SnTe in R3m, tellurium-site nitrogen, under the most favorable growth conditions for the defect
functional: ML-r2SCAN+rVV10 with HSE06 band edges
remark: further charges may be stable
formation energy for E_F in the middle of the band gap: 2.2 eV

amorphous S15Se85
functional: ML-r2SCAN+rVV10
remark: a learned potential made the glass
ρ: 3.9 g/cm3

Lu6RbO12 in R-3
functional: ML-r²SCAN
orientation-averaged linear expansion coefficient α(300 K): 10 ×10⁻⁶ K⁻¹

TiVO4(NO3) in Pm
functional: ML-r2SCAN+rVV10
estimated band gap: 2.1 eV